However they are worded, all statements below give machine-learned estimates of the named method's results, not calculations or measurements. Some random noise has been added.

If surrogate DFT-r2SCAN is used for rock salt-structured TaN (001) coated with Ir (111), with Ti at 0.40 monolayer coverage at the boundary (remark: not checked against measurements), the resulting work of adhesion (energy per area to part the interface into relaxed surfaces, leaving the impurity where the energy is lower) is 2.4 J m⁻².
For the Au (001)/LiYF$_4$ (112) junction incorporating a sheet density of 6.4e14 B atoms per cm² (remark: this method failed a lab check: a work of adhesion's change between two substrates), the relaxed work of separation (cost per unit area of detaching the film, with the impurity on the more favourable face) at the surrogate r2SCAN+rVV10 level of theory is about 0.7 J m⁻².
For Pt (001) on GaPO$_4$ (01-12) with a sheet density of 2.2e14 Ti atoms per cm² where the two meet (remark: not checked against measurements), surrogate DFT-r2SCAN gives the work of separation as 1.4 J m⁻².
Property: separation energy per unit area (after relaxation, impurity kept on the side that minimizes the energy); system: IrO$_2$ (101) covered first with O at an areal density of 6.1 nm^-2 and then with Rh (111) (remark: this method has passed no lab check, and failed one on pairs that react); surrogate r2SCAN+rVV10 value: 1.8 J m⁻².
Question: For baddeleyite-structured ZrO$_2$ (-111) coated with Pd (001), with Cl at an areal density of 7.9 nm^-2 at the boundary (remark: this method failed a lab check: a work of adhesion's change between two substrates), what is the separation energy per unit area (after relaxation, impurity kept on the side that minimizes the energy) in surrogate r2SCAN+rVV10? Answer: 0.56 J m⁻².
Entry for a film of Pt (001) on Pd$_2$Si (11-21) with Cr impurities at 7.5e14 cm⁻² at the interface (remark: not checked against measurements): surrogate DFT-r2SCAN relaxed work of separation = about 3.0 J m⁻².
If surrogate r2SCAN+rVV10 is used for In (101) in contact with TeO$_2$ (101) across an interface containing a sheet density of 5.8e14 N atoms per cm² (remark: this method failed a lab check: a work of adhesion's change between two substrates), the resulting work of separation is about 0.42 J m⁻².
Going by surrogate r2SCAN+rVV10, the relaxed work of separation (impurity left on the energetically preferred surface) for TiB (210) covered first with B at a coverage of 0.44 ML and then with TiN (001) (remark: this method has passed no lab check, and failed one on pairs that react) should be 1.7 J m⁻².
With exchange and correlation described by surrogate DFT-r2SCAN, the work of adhesion (energy per area to part the interface into relaxed surfaces, leaving the impurity where the energy is lower) for Ir (111) on PtCoO$_2$ (01-12) with 7.2e14 Al atoms per square centimetre between them (remark: not checked against measurements) is 2.72 J m⁻².
For Ag (001) on SnO$_2$ (110) with 4.7e14 atoms/cm² of O where the two meet (remark: not checked against measurements), surrogate DFT-r2SCAN gives the interfacial work of separation (both surfaces relaxed, impurity retained by the one that binds it more strongly) as about 1.15 J m⁻².
For an overlayer of Be (0001) on MgF$_2$ (101) with an amount of Cr equivalent to 1/2 ML at the buried interface (remark: this method failed a lab check: a work of adhesion's change between two substrates), the relaxed separation energy per unit area at the surrogate r2SCAN+rVV10 level of theory is 0.8 J m⁻².
With surrogate DFT-r2SCAN, the relaxed separation work for TaC (110) covered first with Cl at a dose of 1.3e15 cm^-2 and then with La (111) (remark: not checked against measurements) is 1.7 J m⁻².
